non-crystalline Ge₂₅Si₇Te₅₉Se₉ by ML-r2SCAN with HSE06's shift (remark: a learned potential made the glass; this method failed a lab check) → estimated optical band gap Eg from the Tauc plot 0.67 eV